Surrogate-model predictions

Crystal  Functional  Remark  Result
Ce(001)/Ti-terminated PbTiO₃(100) stack  ML-r²SCAN+rVV10  this method failed a lab check: a work of adhesion's change between two substrates  interface separation energy 2.55 J/m²
cubic Ti₃AlC(100) with a cubic V₃Ge(100) overlayer  ML-r²SCAN+rVV10  -  work of separation per unit area 3.52 J/m²
trigonal Zr₅Te₆(101̄1) with a cubic Ti₃AlN(110) overlayer  ML-r²SCAN+rVV10  -  work of separation per unit area 2.31 J/m²
tetragonal Ga₂AsP(112) [zincblende (110)] with an orthorhombic BaAu₂P₄(001) overlayer  ML-r²SCAN+rVV10  -  work of separation per unit area 1.06 J/m²
P-1 HfZrO4(001) [baddeleyite (001)] on Fm-3m LiCl(100)  ML-r²SCAN+rVV10  -  work of separation per unit area 1.14 J/m²
P213 ZrOS(110) on P-4m2 Si3Ge(112) [diamond structure (110)]  ML-r²SCAN+rVV10  -  work of separation per unit area 1.59 J/m²
cubic ThRh₃(111) with a tetragonal Pt₂Si(100) overlayer  ML-r²SCAN+rVV10  -  work of separation per unit area 3.49 J/m²
trigonal PtS₂(0001) with a hexagonal Hf(101̄0) overlayer  ML-r²SCAN+rVV10  this method failed a lab check: work of separation  work of separation per unit area 3.53 J/m²
Fm-3m Au(100) on F-43m CuI(111)A  ML-r²SCAN+rVV10  this method failed a lab check: work of separation  work of separation per unit area 0.93 J/m²
rhombohedral Ca₂AsI(0001) with a cubic CeO₂(111) overlayer  ML-r²SCAN+rVV10  -  work of separation per unit area 0.17 J/m²
tetragonal CoGa₃(111) with a cubic LaMg₃(111) overlayer  ML-r²SCAN+rVV10  -  work of separation per unit area 2.64 J/m²
hexagonal MgTe(112̄0) with a cubic TbMg(100) overlayer  ML-r²SCAN+rVV10  this method failed a lab check: work of separation  work of separation per unit area 1.44 J/m²
cubic Mo(110) with a hexagonal MgB₂(101̄0) overlayer  ML-r²SCAN+rVV10  -  work of separation per unit area 5.02 J/m²
cubic BaO(100) with a rhombohedral Bi₂Te₃(0001) overlayer  ML-r²SCAN+rVV10  -  work of separation per unit area 0.34 J/m²
Pnma NiSi(111) on P42/mnm CrO2(110)  ML-r²SCAN+rVV10  -  work of separation per unit area 2.25 J/m²
tetragonal TaAs(001) with a trigonal TiSe₂(0001) overlayer  ML-r²SCAN+rVV10  -  work of separation per unit area 2 J/m²
orthorhombic YSi(001) with a cubic HoTe(100) overlayer  ML-r²SCAN+rVV10  -  work of separation per unit area 1.15 J/m²
F-43m GaAs(100) on Fd-3m Si(110)  ML-r²SCAN+rVV10  -  work of separation per unit area 2.37 J/m²
cubic LaRh₂(110) with a hexagonal Mg(0001) overlayer  ML-r²SCAN+rVV10  -  work of separation per unit area 2.46 J/m²
hexagonal Nb₅N₆(101̄0) with a tetragonal Nb₅Se₄(100) overlayer  ML-r²SCAN+rVV10  -  work of separation per unit area 1.37 J/m²
cubic LaRh₂(110) with a rhombohedral Ti₅Al₂C₃(0001) overlayer  ML-r²SCAN+rVV10  -  work of separation per unit area 4.13 J/m²
Pm-3m RuAl(100) on I4/m Nb4N5(001)  ML-r²SCAN+rVV10  -  work of separation per unit area 5.51 J/m²
rhombohedral BaTiO₃(112̄0) with a tetragonal Ba₂Nb₅O₉(001) overlayer  ML-r²SCAN+rVV10  this method failed a lab check: work of separation  work of separation per unit area 1.3 J/m²
hexagonal Ti₅Si₃(101̄0) with a tetragonal MnIr(110) overlayer  ML-r²SCAN+rVV10  -  work of separation per unit area 4.62 J/m²